Estimates, from a fitted model

Correction: the ML-estimated fundamental gap of Cu₀.₉Ca₀.₁BiTeO is 0.54 electron volts.

Correction: the ML-estimated fundamental gap of InIO is 2.3 electron volts.

Correction: the ML-estimated fundamental gap of Rb₀.₉Tl₀.₁F (Fm-3m) is 7.9 electron volts.

Correction: the ML-estimated fundamental gap of Rb₂HfCl₃.₆Br₂.₄ is 4.1 electron volts.

Correction: the ML-estimated fundamental gap of BaP₈Ge₆O (Imm2) is 1.6 electron volts.

Correction: the ML-estimated fundamental gap of Ce₄Se₃F₄ is 1.4 electron volts.

Correction: the ML-estimated fundamental gap of Lu6SiSb2O16 is 5.1 electron volts.

Correction: the ML-estimated fundamental gap of LiAlNiF₆ (P-31c) is 6.0 electron volts.

Correction: the ML-estimated fundamental gap of Pb₀.₉Sr₀.₁Te is 0.41 electron volts.

Correction: the ML-estimated fundamental gap of Rb₂NiSn₀.₆Ge₀.₄Se₄ (I-4) is 1.1 electron volts.

Correction: the ML-estimated fundamental gap of Er0.15Dy0.85OBr is 5.4 electron volts.

Correction: the ML-estimated fundamental gap of Y₀.₁Zn₀.₉O is 3.3 electron volts.